Calculated results with some random noise added

At the approximate HSE06 level, In at a site normally held by Hf and a single H interstitial on neighbouring sites in monoclinic HfO2 (P21/c) shows a binding energy for In_Hf(0) + H_i(+1) → In_Hf–H_i(+1) of 0.36 eV.